Surrogate-model predictions for known or invented materials

When Mg3BiSb in P3m1 (at 300 K) is calculated with ML-r²SCAN+rVV10, the isotopically pure κph is 1.08 W/(m·K). We ran ML-r²SCAN+rVV10 on the SnO₂(110)/Pb(001) interface (remark: this method failed a lab check) and found that its separation work is 1.05 J/m^2. When SiGe2Te3S3 in I212121 is calculated with ML-r²SCAN+rVV10, the shear modulus is 14.9 GPa. When the (116) Pd₂ScSi₂ surface in I4/mmm is calculated with ML-r²SCAN+rVV10, the work function φ is 4.38 eV. We ran ML-r²SCAN+rVV10 on melt-quenched amorphous hafnium barium oxide (Hf₀.₉₅Ba₀.₀₅O₁.₉₅) (remark: a learned potential made the glass) and found that its E-modulus is 140 GPa. When In0.5625Al0.4375As0.9375Sb0.0625/InAs0.25P0.75 on GaAs(001) is calculated with ML-HSE06 with spin–orbit coupling (remark: this method failed a lab check), the band offset CBM(InAs₀.₂₅P₀.₇₅) − CBM(In₀.₅₆₂₅Al₀.₄₃₇₅As₀.₉₃₇₅Sb₀.₀₆₂₅) is -0.26 eV. We ran ML-r²SCAN+U on ScCoLa₂O₆ in P2₁/c and found that its hole effective mass is 5.2 m₀. We ran ML-r²SCAN+rVV10 on melt-quenched amorphous Se-Te-Ge (36 at.% Te and 8 at.% Ge, balance Se) (remark: a learned potential made the glass) and found that its E-modulus is 15.9 GPa. When the BeS(110) [F-43m]/ZnGeAs₂(110) [I-42d] interface is calculated with ML-r²SCAN+rVV10 (remark: this method failed a lab check), the ideal work of separation (W_sep) is 0.45 J/m^2. We ran ML-r²SCAN with HSE06 band edges on a lithium-on-beryllium substitution (LiBe) in Be₂CuBS₄ in P-42m (remark: further charges may be stable) and found that its acceptor ionization energy (0/-1) is 0.34 eV. When a potassium-on-barium substitution (KBa) in ScCuBaS₃ in Cmcm is calculated with ML-r²SCAN with HSE06 band edges (remark: further charges may be stable), the acceptor ionization energy (0/-1) is 0.02 eV. We ran ML-r²SCAN+rVV10 on CeH₂Cl in P-3m1 and found that its hole effective mass is 12.7 m₀.